Estimated by a model fitted to DFT

At the ML-r²SCAN+rVV10 level, Pa-3 CuS2(110) on P63/mcm Hf5Ge3(10-11) shows an ideal work of separation (W_sep) of 3.92 J m-2.

At the ML-r²SCAN+rVV10 level, the R-3m As(0001)/P63/mmc MoSe2(0001) interface (remark: this method failed a lab check: work of separation) shows an ideal work of separation (W_sep) of 0.32 J m-2.